Calculated results with some random noise added

With approximate DFT-HSE06, we obtain for a pair made of a silicon antisite on the nitrogen site and aluminum substituting for silicon in beta-Si3N4 (P63/m, No. 176) a charge-state transition level (2+/0) referenced to the VBM of 1.53 eV. Calculations on a pair made of a vacant oxygen site and nitrogen substituting for oxygen in corundum (Al2O3) with approximate DFT-HSE06 (remark: at or just beyond a band edge in HSE06) yield a charge-state transition level (1-/3-) referenced to the VBM of 8.16 eV. With approximate DFT-HSE06, we obtain for nitrogen substituting for oxygen in rutile SnO2 (P42/mnm, No. 136) a charge-state transition level (0/1-) referenced to the VBM of 1.89 eV. Calculations on B on C's site next to O on C's site in 4H-SiC (P63mc) with approximate DFT-HSE06 yield a charge-state transition level (0/1-) referenced to the VBM of 2.48 eV.